Estimates, from a fitted model

For each compound: ML-estimated transverse speed of sound [km/s]; ML-estimated melting point [K]; ML-estimated bulk modulus B [GPa]; ML-estimated thermal conductivity κ [W/(m K)]; ML-estimated Debye temperature θ_D [K]
SrNiSb: 2.20 1400 58 19 237
Mg2Si0.44Sn0.528Ge0.022Bi0.01: 3.57 1200 47.7 3.4 420
LuSnSb: 2.01 1400 68 18 217
AgAlSiO4: 2.78 1400 83 2.0 396
Na8Cd17Sb28Cu [Pm-3n]: 1.60 720 37.5 1.0 167
cubic Mg2Ge0.098Si0.392Sn0.5Bi0.01 [Fm-3m, #225]: 3.55 1200 48.1 3.0 418
HfTa2: 1.72 2600 147 19 189
WO(As2O7): 2.92 1100 55 4.6 379
RhBr3: 1.58 730 23.5 2.0 164
Mg1.4Cd0.6Si0.49Sn0.5Bi0.01: 2.86 960 48.7 2.4 331
VTe2Cu: 1.96 1200 53 2.3 197
Zn1.6Mg0.4Ge0.49Sn0.5Bi0.01: 2.50 780 59 3.8 295
Gd2Ni2S5: 2.64 1600 89 1.8 312
AlCa3Li3P4: 4.03 1600 52 3.3 454
SbTe2: 1.60 820 35.3 6.0 157
Mg2Si0.49Sn0.25Ge0.25Bi0.01: 3.90 1300 51 2.9 464
LuNi0.86Co0.14Sb: 2.57 1700 105 2.7 310
V3Bi: 2.53 1600 141 5.4 305
Sr(HO)2: 2.54 1000 31.8 8 337
CoZrP: 4.03 2100 188 10 529
Zr0.43Ga0.57O1.926: 3.96 1900 207 4.7 583
Si0.94Ge0.06C1.017B0.015: 7.3 2500 209 110 1045
Ce2Mn7B3: 3.29 1600 131 7.8 428
FeMg3: 3.21 1000 55 16 396
LuNi0.95Co0.05Sb: 2.58 1700 107 3.6 316
rhombohedral Ba0.25Sr2.75V2O8 [R-3m, #166]: 2.85 1900 76 1.9 376
Fe2AlC: 4.03 1700 180 18 553
Er3Cr5: 2.06 1500 81 4.4 267
Cu2.1Ag0.9SbS4: 2.15 890 65 1.3 259
ErCo0.07SbPt0.93: 2.26 1900 126 2.4 255
K8O19Ta6: 3.62 1800 129 4.2 448
Ca0.6Mn1.4C2O6: 3.37 1200 102 2.8 500